ML estimates for known or invented materials.

Crystal & Symmetry & Method & Result \\
\hline
Ta$_{2}$CrFeIr$_{2}$Zn$_{2}$ & P$\bar{4}$m2 & ML-r2SCAN meta-GGA & 450 nm reflectance 51.4 % \\
Ni$_{3}$ZnGa$_{3}$ & Ia$\bar{3}$d & ML-r2SCAN meta-GGA & interband contribution to ε$_{2}$ at 1 eV 17.1 \\